Estimated by a model fitted to DFT

Q: What does estimated r²SCAN+rVV10 give for fluorite-type nickel disilicide (110) covered by MAX-phase V2GaC(0001)?
A: The work of separation is 4.39 J/m².

Task: estimate the estimated r²SCAN+rVV10 result for titanium disilicide (010) (Cmcm) covered by cubic scandium trialuminide (111).
Answer: work of separation 2.82 J/m²

Task: estimate the estimated r²SCAN+rVV10 result for α2-Ti3Al(0001) covered by tetragonal iron palladium (001).
Answer: work of separation 4.6 J/m²

Q: What does estimated r²SCAN+rVV10 give for tetragonal copper dialuminide (110) covered by orthorhombic Pd3B(010)?
A: The work of separation is 3.59 J/m².

Q: What does estimated r²SCAN+rVV10 give for P4/nmm LaCuOS(001) on Pa-3 FeS2(100)?
A: The work of separation is 1.37 J/m².

Q: What does estimated r²SCAN+rVV10 give for orthorhombic perovskite-structured lanthanum scandate (001) with a zinc(0001) overlayer (remark: this method failed a lab check: a work of adhesion's change between two substrates)?
A: The work of separation is 0.87 J/m².

Task: estimate the estimated r²SCAN+rVV10 result for Fm-3m Cu(110) on Cmcm ZrSi2(021).
Answer: work of separation 2.95 J/m²

Task: estimate the estimated r²SCAN+rVV10 result for tetragonal Zr2Ni(110) covered by tetragonal Ta3B2(111).
Answer: work of separation 4.69 J/m²

Task: estimate the estimated r²SCAN+rVV10 result for spinel silver molybdate (110) covered by rhombohedral calcium cyanamide (01-12).
Answer: work of separation 0.93 J/m²

Task: estimate the estimated r²SCAN+rVV10 result for MnP-structured nickel monosilicide (210) with a lead(111) overlayer (remark: this method has passed no lab check, and failed one on pairs that react).
Answer: work of separation 1.58 J/m²

Task: estimate the estimated r²SCAN+rVV10 result for tetragonal magnesium silicon arsenide (001) covered by B2 TiRe(100) (remark: this method failed a lab check: work of separation).
Answer: work of separation 3.69 J/m²

Q: What does estimated r²SCAN+rVV10 give for hexagonal SrCuAs(0001) covered by hexagonal cadmium sulfide (0001)B?
A: The work of separation is 1.72 J/m².

Q: What does estimated r²SCAN+rVV10 give for cubic zinc selenide (111)A covered by hexagonal Sc5Si3(0001) (remark: this method failed a lab check: work of separation)?
A: The work of separation is 2.24 J/m².

Task: estimate the estimated r²SCAN+rVV10 result for α-Bi2Ti4O11(201) covered by fcc platinum(100) (remark: this method failed a lab check: work of separation).
Answer: work of separation 1.13 J/m²

Q: What does estimated r²SCAN+rVV10 give for hexagonal AuSn(10-11) covered by cubic niobium nitride (100)?
A: The work of separation is 1.56 J/m².

Q: What does estimated r²SCAN+rVV10 give for rhombohedral RbYS2(10-11) covered by hexagonal terbium(0001) (remark: this method failed a lab check: work of separation)?
A: The work of separation is 0.93 J/m².

Task: estimate the estimated r²SCAN+rVV10 result for monoclinic Ta2Se3(10-1) covered by cubic PmPo(100).
Answer: work of separation 0.72 J/m²

Task: estimate the estimated r²SCAN+rVV10 result for cubic cadmium sulfide (111)A covered by cubic lanthanum dihydride (111) (remark: this method failed a lab check: work of separation).
Answer: work of separation 1.78 J/m²

Q: What does estimated r²SCAN+rVV10 give for trigonal cadmium metaarsenate (10-10) covered by hexagonal LaZn5(11-21) (remark: this method failed a lab check: work of separation)?
A: The work of separation is 3.24 J/m².

Task: estimate the estimated r²SCAN+rVV10 result for wurtz-stannite AgCd2GaS4(010) covered by fluorite-type mercuric fluoride (111).
Answer: work of separation 1.13 J/m²

Q: What does estimated r²SCAN+rVV10 give for cubic lithium sulfide (110) covered by orthorhombic silver copper sulfide (010)?
A: The work of separation is 0.64 J/m².

Q: What does estimated r²SCAN+rVV10 give for Fd-3m Gd2Ti2O7(100) on C2221 Y3TaO7(010)?
A: The work of separation is 1.36 J/m².

Task: estimate the estimated r²SCAN+rVV10 result for P6/mmm NdGa2(10-11) on P63/mmc Nb2AlC(0001).
Answer: work of separation 3.43 J/m²

Task: estimate the estimated r²SCAN+rVV10 result for C40 tantalum digermanide (10-11) covered by trigonal tantalum hemicarbide (10-10).
Answer: work of separation 4.56 J/m²